Machine-learning estimates, not calculations

[estimated r2SCAN+rVV10] fcc Cu(111)/TiO2(100) [P4_2/mnm] interface (remark: this method failed a lab check: work of separation): work of separation = 0.78 J/m^2
[estimated r2SCAN+rVV10] orthorhombic CuTe(001)/tetragonal Ba3SiO5(112) interface (remark: this method failed a lab check: work of separation): work of separation = 0.35 J/m^2
[estimated r2SCAN+rVV10] zinc-blende BeTe(110)/hexagonal LiO(10-12) interface: work of separation = 0.67 J/m^2
[estimated r2SCAN+rVV10] rhombohedral Ba2BiSbO6(0001)/tetragonal ZrO2(101) interface: work of separation = 0.74 J/m^2